Estimated by a model fitted to DFT

[surrogate r2SCAN] Al2O3, Hf interstitial in charge state +1, θ-phase: activation energy for migration = 1.54 eV
[ML-estimated r2SCAN] GaP, diffusing S interstitials in the +2 charge state, zinc-blende: energy barrier for diffusion (excluding formation) = 1.33 eV